Machine-learning estimates, not calculations

{"formula": "tetragonal PdS (001) covered by cubic SnTe (100)", "xc": "ML-predicted r²SCAN+rVV10", "work of separation per unit area [J m-2]": 1.05}
{"formula": "Ccce AuSn4(001) on R-3m MgAl2Se4(0001)", "xc": "ML-predicted r²SCAN+rVV10", "remark": "this method failed a lab check: work of separation", "work of separation per unit area [J m-2]": 0.26}
{"formula": "P2/c GdTaO4(010) on P-3m1 SnS2(0001)", "xc": "ML-predicted r²SCAN+rVV10", "work of separation per unit area [J m-2]": 0.23}
{"formula": "cubic ScSe (100) covered by tetragonal SrGa₄ (103)", "xc": "ML-predicted r²SCAN+rVV10", "work of separation per unit area [J m-2]": 0.93}
{"formula": "cubic GaN (110) covered by half-Heusler TaRuSb (110)", "xc": "ML-predicted r²SCAN+rVV10", "work of separation per unit area [J m-2]": 2.56}
{"formula": "monoclinic ScNbO₄ (010) covered by rhombohedral BaNiF₆ (10-10)", "xc": "ML-predicted r²SCAN+rVV10", "work of separation per unit area [J m-2]": 0.78}
{"formula": "orthorhombic Ag₂SiO₃ (011) covered by orthorhombic CaAg (010)", "xc": "ML-predicted r²SCAN+rVV10", "remark": "this method failed a lab check: work of separation", "work of separation per unit area [J m-2]": 2.48}
{"formula": "orthorhombic CrB (111) covered by tetragonal Pt₂Si (112)", "xc": "ML-predicted r²SCAN+rVV10", "work of separation per unit area [J m-2]": 3.17}